Machine-learning estimates, not calculations

crystal & functional & W_sep [J/m2] \\
\hline
fcc Co (111)/NiSi2 (111) & surrogate r2SCAN+rVV10 & 3.47 \\